According to ML-r2SCAN+rVV10, the (11-2) surface of Bi2O2S (space group C2/c) (from the bulk band edges) has an E_vac − E_VBM of 5.11 eV. According to ML-r2SCAN, the (101) surface of YBiSn2O7 (space group Imma) (from the bulk band edges) has an E_vac − E_VBM of 6.26 eV. According to ML-r2SCAN+U, the Cu₆FeHf₃Na₂O₁₂ (001) surface (space group P1̄) (from the bulk band edges) has an E_vac − E_VBM of 4.35 eV. At the ML-r2SCAN level, the Y₄SrO₇ (110) surface (space group Pmn2₁) (from the bulk band edges) shows an E_vac − E_VBM of 4.87 eV. According to ML-r2SCAN, the (021) facet of stephanite (Ag₅SbS₄) (from the bulk band edges) has an E_vac − E_VBM of 5.49 eV. According to ML-r2SCAN, the IrY₆O₁₂ (112̄0) surface (space group R3̄) (from the bulk band edges) has an E_vac − E_VBM of 4.09 eV. According to ML-r2SCAN+rVV10, the CuCl (0001) surface (space group P6₃mc) (from the bulk band edges) has an E_vac − E_VBM of 5.14 eV. At the ML-HSE06 level, the TiSmO₃F (001) surface (space group C2/m) (from the bulk band edges) (remark: 4f levels left out) shows an E_vac − E_VBM of 7.82 eV. According to ML-r2SCAN+rVV10, the TlBr₂ (103) surface (space group I4₁/a) (from the bulk band edges) has an E_vac − E_VBM of 6.90 eV. At the ML-HSE06 level, the GaAsO₄ (101̄0) surface (space group P3₁21) (from the bulk band edges) shows an E_vac − E_VBM of 10.52 eV. At the ML-r2SCAN+rVV10 level, the BeSiAs₈Se₉ (102) surface (space group P2₁2₁2) (from the bulk band edges) shows an E_vac − E_VBM of 5.63 eV. At the ML-HSE06 level, the (001) surface of Ba7W4O19 (space group C2/m) (from the bulk band edges) shows an E_vac − E_VBM of 4.99 eV.